- PbTiO3/LaAl0.75Sc0.25O3 heterojunction on a (001) CaTiO3 substrate: an ML model of a dielectric-dependent hybrid + SOC (remark: this method failed a lab check) VBO (first layer relative to the second layer) 1.3 eV
- BaHf0.25Ti0.75O3/Ba0.5Ca0.5Zr0.25Hf0.75O3 on LaInO3(001): an ML model of a dielectric-dependent hybrid + SOC (remark: this method failed a lab check) VBO (first layer relative to the second layer) 0.6 eV
- KNbO3/Sr0.5Ca0.5ZrO3 heterojunction on a (001) BiSc0.5In0.5O3 substrate: an ML model of a dielectric-dependent hybrid + SOC (remark: this method failed a lab check) VBO (first layer relative to the second layer) 0.7 eV
- SrZr0.5Ti0.5O3/SrHfO3 heterojunction on a (001) KTaO3 substrate: an ML model of a dielectric-dependent hybrid + SOC (remark: this method failed a lab check) VBO (first layer relative to the second layer) 0.3 eV
- β-Ga2O3/β-Al1.25In0.5Ga0.25O3 heterojunction on a (001) β-Al1.5In0.25Ga0.25O3 substrate: an ML model of a dielectric-dependent hybrid + SOC (remark: this method failed a lab check) VBO (first layer relative to the second layer) 0.0 eV
- β-In0.25Ga1.75O3/β-AlScO3 heterojunction on a (001) β-Al1.25In0.5Ga0.25O3 substrate: an ML model of a dielectric-dependent hybrid + SOC (remark: this method failed a lab check) VBO (first layer relative to the second layer) 0.1 eV
- SrZr0.5Ti0.5O3/SrGeO3 heterojunction on a (001) LaScO3 substrate: an ML model of a dielectric-dependent hybrid + SOC (remark: this method failed a lab check) VBO (first layer relative to the second layer) -0.4 eV
- SrZrO3/LaInO3 heterojunction on a (001) PbSnO3 substrate: an ML model of a dielectric-dependent hybrid + SOC (remark: this method failed a lab check) VBO (first layer relative to the second layer) -0.7 eV
- KNbO3/YGa0.5In0.5O3 heterojunction on a (001) KTaO3 substrate: an ML model of a dielectric-dependent hybrid + SOC (remark: this method failed a lab check) VBO (first layer relative to the second layer) 0.2 eV
- LaLuO3/YSc0.5Lu0.5O3 heterojunction on a (001) SrZr0.5Ti0.5O3 substrate: an ML model of a dielectric-dependent hybrid + SOC (remark: this method failed a lab check) VBO (first layer relative to the second layer) 0.1 eV
- PbTiO3/BiAl0.25Sc0.75O3 heterojunction on a (001) BiScO3 substrate: an ML model of a dielectric-dependent hybrid + SOC (remark: this method failed a lab check) VBO (first layer relative to the second layer) 0.3 eV
- β-Al0.25Ga1.75O3/β-Al0.75In0.5Ga0.75O3 heterojunction on a (−201) β-AlIn0.25Ga0.75O3 substrate: an ML model of a dielectric-dependent hybrid + SOC (remark: this method failed a lab check) VBO (first layer relative to the second layer) -0.3 eV
- PbSn0.5Ti0.5O3/BiAlO3 heterojunction on a (001) SrTiO3 substrate: an ML model of a dielectric-dependent hybrid + SOC (remark: this method failed a lab check) VBO (first layer relative to the second layer) 0.3 eV
- LaAlO3/BaSnO3 on SrTiO3(001): an ML model of a dielectric-dependent hybrid + SOC (remark: this method failed a lab check) VBO (first layer relative to the second layer) 0.7 eV
- LaAlO3/YScO3 heterojunction on a (001) SrTiO3 substrate: an ML model of a dielectric-dependent hybrid + SOC (remark: this method failed a lab check) VBO (first layer relative to the second layer) 0.0 eV
- La0.5Y0.5Al0.75In0.25O3/LaGa0.5Sc0.5O3 heterojunction on a (001) LaAl0.75Lu0.25O3 substrate: an ML model of a dielectric-dependent hybrid + SOC (remark: this method failed a lab check) VBO (first layer relative to the second layer) -0.2 eV
- CaSnO3/SrHf0.25Ti0.75O3 on KNbO3(001): an ML model of a dielectric-dependent hybrid + SOC (remark: this method failed a lab check) VBO (first layer relative to the second layer) -0.9 eV
- β-Al0.25In0.25Ga1.5O3/β-Al0.75Ga1.25O3 heterojunction on a (010) β-Al0.5In0.5GaO3 substrate: an ML model of a dielectric-dependent hybrid + SOC (remark: this method failed a lab check) VBO (first layer relative to the second layer) 0.0 eV
- β-Al0.75In0.5Ga0.75O3/β-Al1.5Ga0.5O3 heterojunction on a (001) β-In0.25Ga1.75O3 substrate: an ML model of a dielectric-dependent hybrid + SOC (remark: this method failed a lab check) VBO (first layer relative to the second layer) 0.3 eV
- Sr0.5Ca0.5SnO3/KTaO3 on BaTiO3(001): an ML model of a dielectric-dependent hybrid + SOC (remark: this method failed a lab check) VBO (first layer relative to the second layer) -0.5 eV
- β-Al1.25Ga0.75O3/β-Al0.75Ga1.25O3 heterojunction on a (010) β-Al0.25Ga1.75O3 substrate: an ML model of a dielectric-dependent hybrid + SOC (remark: this method failed a lab check) VBO (first layer relative to the second layer) -0.1 eV
- Sr0.5Pb0.5HfO3/CaZr0.75Ti0.25O3 on KNbO3(001): an ML model of a dielectric-dependent hybrid + SOC (remark: this method failed a lab check) VBO (first layer relative to the second layer) 1.1 eV
- β-Al1.25In0.5Ga0.25O3/β-Al1.25Ga0.75O3 heterojunction on a (001) β-Al0.75In0.25GaO3 substrate: an ML model of a dielectric-dependent hybrid + SOC (remark: this method failed a lab check) VBO (first layer relative to the second layer) 0.1 eV
- KNb0.25Sb0.75O3/LaSc0.75In0.25O3 on LaScO3(001): an ML model of a dielectric-dependent hybrid + SOC (remark: this method failed a lab check) VBO (first layer relative to the second layer) -0.3 eV
- Na0.5Ag0.5SbO3/BaSnO3 heterojunction on a (001) SrTiO3 substrate: an ML model of a dielectric-dependent hybrid + SOC (remark: this method failed a lab check) VBO (first layer relative to the second layer) 1.2 eV
- β-Al0.75Ga1.25O3/β-Al1.25In0.5Ga0.25O3 heterojunction on a (010) β-Al0.75In0.5Ga0.75O3 substrate: an ML model of a dielectric-dependent hybrid + SOC (remark: this method failed a lab check) VBO (first layer relative to the second layer) 0.2 eV
- SrHf0.5Ti0.5O3/KTaO3 heterojunction on a (001) PbHfO3 substrate: an ML model of a dielectric-dependent hybrid + SOC (remark: this method failed a lab check) VBO (first layer relative to the second layer) -0.2 eV
- β-Al1.25In0.25Ga0.5O3/β-Al1.25Ga0.75O3 heterojunction on a (−201) β-Ga2O3 substrate: an ML model of a dielectric-dependent hybrid + SOC (remark: this method failed a lab check) VBO (first layer relative to the second layer) 0.2 eV
- Ca0.5Pb0.5SnO3/BaSnO3 on PbSn0.75Ti0.25O3(001): an ML model of a dielectric-dependent hybrid + SOC (remark: this method failed a lab check) VBO (first layer relative to the second layer) 1.3 eV
- NaTa0.25Sb0.75O3/K0.5Ag0.5TaO3 heterojunction on a (001) KTaO3 substrate: an ML model of a dielectric-dependent hybrid + SOC (remark: this method failed a lab check) VBO (first layer relative to the second layer) -0.6 eV
- SrZrO3/PbHfO3 heterojunction on a (001) Sr0.5Pb0.5Zr0.5Sn0.5O3 substrate: an ML model of a dielectric-dependent hybrid + SOC (remark: this method failed a lab check) VBO (first layer relative to the second layer) -1.3 eV
- NaTa0.75Sb0.25O3/AgTaO3 heterojunction on a (001) BiAlO3 substrate: an ML model of a dielectric-dependent hybrid + SOC (remark: this method failed a lab check) VBO (first layer relative to the second layer) -1.4 eV